Machine-learning estimates, not calculations

* HfO2 (space group Pca21), S on O's site next to Zr on Hf's site: ML-predicted HSE06 (remark: shallow levels aren't counted) trap level E$_{t}$ − E$_{v}$ (6+/4+) 0.95 eV